# Approximate values from a learned model

ML-r²SCAN gives the (101) surface of RbNbTeO6 (space group Imma) an ionization potential of 4.70 eV.

ML-r2SCAN+rVV10 predicts that amorphous Zr61La27Si12 oxide (remark: a learned potential made the glass) has a modulus of elasticity of 110 GPa.

ML-r2SCAN+rVV10 gives BaNp3Y2Rh2Te4 (space group P4/mmm) a G of 30.2 GPa.

ML-r²SCAN predicts that amorphous Al0.56Ta0.33Si0.11O1.885 (remark: a learned potential made the glass) has a per-atom formation energy of -3.03 eV/atom.

ML-r²SCAN gives amorphous Ge0.85Y0.15O1.925 (remark: a learned potential made the glass) a per-atom formation energy of -2.30 eV/atom.

ML-HSE06 predicts that GaB4O4·2H2O (space group R-3) has a high-frequency dielectric constant ε∞ of 2.45.

ML-HSE06 + SOC gives ZnO/In0.1875Al0.375Ga0.4375N on GaN(0001) (remark: this method failed a lab check) a ΔEv (first layer relative to the second layer) of 0.15 eV.

ML-r2SCAN+rVV10 gives CuMg4O6Zn (space group P-1, #2) a bulk elastic modulus of 171 GPa.